compound; space group; functional; result
rhombohedral GaF3 (11-20) with a body-centered tetragonal In (001) overlayer; -; ML-r2SCAN+rVV10; d_min (film–substrate) 2.46 Å
La2CSe; R-3m; ML-DFT-r2SCAN; ε″ (interband, 0.75 eV) 8.8